Estimates, from a fitted model

Columns: ML-estimated energy gap [eV]; ML-estimated room-temperature thermal conductivity [W/(cm K)]; ML-estimated Young's modulus [GPa]; ML-estimated melting point [K]; ML-estimated enthalpy of formation [eV/atom]
LiNb0.9Ta2.1Bi4O12: 3.3, 0.012, 120, 1427, -2.2
BaCdSiS4: 3.7, 0.010, 47, 1387, -1.4
HfPb0.25S0.75O3: 3.9, 0.019, 120, 1605, -2.6
Cd0.05Hg4.95GaInTe8: 0.61, 0.0062, 38, 894, -0.26
B4PO8F (#60): 7.9, 0.038, 80, 938, -2.7
GaSb0.1As0.9: 1.1, 0.14, 110, 1328, -0.38
Ba2BP3Te12: 1.1, 0.0076, 22, 897, -0.44
TlSmO2: 2.7, 0.016, 90, 1627, -2.5